Estimated by a model fitted to DFT

Pd$_{2}$B(110) deposited on tetragonal PbTiO$_{3}$(100) was studied in ML-r2SCAN+rVV10 (remark: this method failed a lab check: work of separation), where its separation work equals 1.19 J m⁻².